Surrogate-model predictions

1. I4/mmm Y2BiO2(101) on Fm-3m Co(100): estimated r2SCAN+rVV10 separation work 1.56 J/m^2
2. V5Si3(101) (I4/mcm) covered by TaSe3(10-2) (P2_1/m): estimated r2SCAN+rVV10 separation work 2.15 J/m^2
3. PaAs2(001) (P4/nmm) covered by SrHg(100) (Pm-3m): estimated r2SCAN+rVV10 separation work 1.45 J/m^2
4. P63/mmc Sm(0001) on Cmcm HfGe2(010): estimated r2SCAN+rVV10 separation work 2.83 J/m^2
5. HfO2(001) (P4_2/nmc) covered by PrOCl(001) (P4/nmm): estimated r2SCAN+rVV10 separation work 0.38 J/m^2
6. BaAg2(011) (Imma) covered by AuSn4(010) (Ccce): estimated r2SCAN+rVV10 separation work 1.15 J/m^2
7. PrN(100) (Fm-3m) covered by ScGe(001) (Cmcm): estimated r2SCAN+rVV10 (remark: this method failed a lab check: work of separation) separation work 1.21 J/m^2
8. AuZn(110) (Pm-3m) covered by IrSi(010) (Pnma): estimated r2SCAN+rVV10 separation work 2.73 J/m^2
9. I4/mmm ZrAl3(001) on C2/m Al2O3(100): estimated r2SCAN+rVV10 (remark: this method failed a lab check: work of separation) separation work 0.74 J/m^2
10. ZnAs(100) (Pbca) covered by Hf3Te2(001) (I4/mmm): estimated r2SCAN+rVV10 (remark: this method failed a lab check: work of separation) separation work 0.38 J/m^2
11. P42/mmc PtS(101) on F-43m CuI(110): estimated r2SCAN+rVV10 separation work 0.59 J/m^2
12. KTaO3(110) (Pm-3m) covered by GaF3(10-14) (R-3c): estimated r2SCAN+rVV10 separation work 1.5 J/m^2
13. I-42d CuInSe2(101) on P63mc BeO(10-10): estimated r2SCAN+rVV10 separation work 0.26 J/m^2
14. TaN(10-10) (P-62m) covered by TaB(111) (Cmcm): estimated r2SCAN+rVV10 separation work 4.4 J/m^2
15. CdTe(111)B (F-43m) covered by TaB2(0001) (P6/mmm): estimated r2SCAN+rVV10 (remark: this method failed a lab check: work of separation) separation work 2.52 J/m^2
16. Ba4Ta2O9(10-10) (P6_3/m) covered by Sn(100) (I4_1/amd): estimated r2SCAN+rVV10 (remark: this method failed a lab check: work of separation) separation work 0.49 J/m^2
17. MgB9N(0001) (R-3m) covered by WS2(0001) (P6_3/mmc): estimated r2SCAN+rVV10 separation work 0.42 J/m^2
18. NbFeSb(110) (F-43m) covered by CuCl(110) (F-43m): estimated r2SCAN+rVV10 separation work 1.39 J/m^2
19. Pm-3m Ti3AlN(110) on Fm-3m ThGe(100): estimated r2SCAN+rVV10 separation work 3 J/m^2
20. Cmce Ga(100) on P63/mmc Hf2S(0001): estimated r2SCAN+rVV10 separation work 3.35 J/m^2
21. BaMg2P2(10-11) (P-3m1) covered by CaGeN2(100) (I-42d): estimated r2SCAN+rVV10 separation work 1.33 J/m^2
22. K2Te(110) (Fm-3m) covered by ZrOS(110) (P2_13): estimated r2SCAN+rVV10 separation work 0.92 J/m^2
23. YCu5(10-10) (P6/mmm) covered by CuAu(001) (P4/mmm): estimated r2SCAN+rVV10 separation work 3.34 J/m^2
24. ScBO3(10-14) (R-3c) covered by HfO2(100) (Pca2_1): estimated r2SCAN+rVV10 separation work 1.13 J/m^2